Estimates for ideal, clean interfaces

{"formula": "cubic LaPt2(111)/fcc Ni(111) interface", "xc": "surrogate r2SCAN+rVV10", "work of separation [J m-2]": 3.4}